Surrogate-model predictions

At the ML-estimated HSE06 level, the Cl_Si substitutional defect and the Te-on-C substitution side by side in 4H-SiC (P63mc) (remark: shallow levels aren't counted) shows a +3/+2 ionization level above the VBM of 0.94 eV. At the ML-HSE06 level, the Y_Hf substitutional defect and Ca on the Hf sublattice side by side in polar orthorhombic HfO2 shows a binding energy in the neutral charge state of 0.61 eV. According to ML-estimated HSE06, a nearest-neighbor pair of interstitial Mn and substitutional N on the O sublattice in hafnon, HfSiO4 has a binding energy for E_F pinned at the conduction band's bottom of -0.29 eV. According to surrogate r2SCAN, interstitial In atoms in charge state +1 in ZnO (P63mc) (wurtzite) has a diffusion barrier of 0.83 eV. At the surrogate HSE06 level, a single Nb atom replacing W next to a single Cr interstitial in bulk 2H-WS2 shows a pair binding energy for a Fermi level at mid-gap of 1.01 eV. At the estimated HSE06 level, the Ga-on-Si substitution next to substitutional Pd on the Si site in silicon shows a binding energy (positive if they attract) (Ga_Si(-1) + Pd_Si(+2) → Ga_Si–Pd_Si(+1)) of 1.2 eV. At the ML-HSE06 level, a single Al atom replacing Ga immediately neighbouring a single H interstitial in cubic GaSb shows an equilibrium binding energy at the conduction band's bottom of 0.2 eV. At the ML-HSE06 level, an O vacancy paired with a Cu interstitial in monoclinic ZrO2 (P21/c) shows an association energy for v_O(+2) + Cu_i(+1) → v_O–Cu_i(+3) of 0.26 eV. At the surrogate HSE06 level, P on O's site next to interstitial H in theta-Al2O3 (C2/m) shows a binding energy of the pair in charge state +4 of -1.03 eV. According to ML-estimated HSE06, P substituting for Ti and a single Sn atom replacing Ti side by side in tetragonal SrTiO3 has a binding energy of the +1 complex of -0.05 eV. According to ML-predicted HSE06, Ag in place of one Ge atom next to C at a Si site in SiGe, ordered as zinc blende (the real alloy is random) has a binding energy (positive if they attract) (Ag_Ge(0) + C_Si(0) → Ag_Ge–C_Si(0)) of 0.62 eV. At the ML-predicted r2SCAN level, tungsten hopping via vacancies in GaN (P63mc) (wurtzite, on Ga's site, paired with a vacancy of Ga, charge -2) shows a migration barrier of 2.76 eV. At the estimated HSE06 level, a missing nitrogen atom paired with a manganese atom at an interstitial site in cubic BN shows a defect-pair binding energy for v_N(+1) + Mn_i(+2) → v_N–Mn_i(+3) of 0.45 eV. At the surrogate HSE06 level, the Si_Hf substitutional defect in the first coordination shell of the Br-on-O substitution in HfZrO4 (Pc) (an ordered alloy) (remark: shallow levels aren't counted) shows a transition level for +1/-1 relative to the VBM of 4.91 eV. According to ML-HSE06, a complex of In on the Ga site and a Ga vacancy in crystalline InGaZnO4, with Ga and Zn ordered in rows (remark: shallow levels aren't counted) has a charge transition level (+1/0) below the conduction band minimum of 2.13 eV. According to surrogate HSE06, a nearest-neighbor pair of hafnium in place of one aluminum atom and iron replacing an aluminum atom in wurtzite AlN (P63mc) has a binding energy of the neutral pair of 2.41 eV. According to surrogate HSE06, C on La's site next to In on La's site in hexagonal La2O3 has a binding energy (positive if they attract) (C_La(+3) + In_La(0) → C_La–In_La(+3)) of 0.67 eV. At the estimated HSE06 level, the P-on-O substitution in the first coordination shell of one N atom in place of a host O atom in rhombohedral LaAlO3 shows a binding energy when E_F lies at mid-gap of 0.45 eV. At the estimated HSE06 level, substitutional sodium on the silicon sublattice beside germanium substituting for silicon in α-quartz SiO2 shows a complex binding energy with E_F at the conduction band's bottom of -0.47 eV. At the ML-predicted HSE06 level, C replacing a Ga atom next to a Ta atom occupying a Ga site in β-Ga2O3 (remark: shallow levels aren't counted) shows a ε(+3/+2) measured down from the conduction band edge of 0.98 eV. According to ML-estimated HSE06, a vacancy left by a missing Ge atom directly beside Sr on the Ge sublattice in rutile GeO2 has a binding energy (positive if they attract) (Sr_Ge(-2) + v_Ge(-2) → Sr_Ge–v_Ge(-4)) of 0.77 eV. At the estimated HSE06 level, a Se_C substitution next to a cobalt interstitial in diamond (C) (remark: shallow levels aren't counted) shows a E(+2/+1) − E_VBM of 1.46 eV. At the ML-HSE06 level, the O monovacancy with Sr on the Mg sublattice as its nearest neighbour in rock-salt MgO (remark: shallow levels aren't counted) shows an energy of the +1/0 transition above the valence band top of 3.87 eV. According to surrogate HSE06, a single Ga atom replacing Se paired with the N_Se substitutional defect at nearest-neighbour distance in zinc-blende ZnSe (remark: shallow levels aren't counted) has a location of ε(+2/0) above the valence band edge of 0.63 eV.